Compound  Symmetry  System  Method  Remark  Result
monolayer PtS2 on Sn(101)  -  -  ML-r2SCAN+rVV10  -  unrelaxed work of separation W_sep 0.48 J/m2
Tl(0001)/single-layer ZrSe2  -  -  ML-r2SCAN+rVV10  -  unrelaxed work of separation W_sep 0.62 J/m2
Mg2SeTe  P3m1  iron dopant on a magnesium site  ML-r2SCAN+rVV10 with HSE06 band edges  further charges may be stable  E(+/0) - E_VBM 0.67 eV
SnO2(101) with a Pt3Sn(111) overlayer  -  -  ML-r2SCAN+rVV10 with HSE06 band edges  -  electron Schottky barrier 0.33 eV
non-crystalline Hf0.69Zr0.2Ge0.11O1.607N0.262  -  -  ML-r2SCAN+rVV10  a learned potential made the glass  density 8.30 g/cc
non-crystalline Hf0.44La0.35Sc0.21O1.522N0.132  -  -  ML-r2SCAN+rVV10  a learned potential made the glass  density 7.25 g/cc
Co9Ge3La6Ni4Y2(0001) surface  P-3m1  -  ML-r2SCAN+rVV10  -  surface energy σ 1.07 J/m2
InN5W3  Pmm2  -  ML-r²SCAN  -  E_form -0.42 eV/atom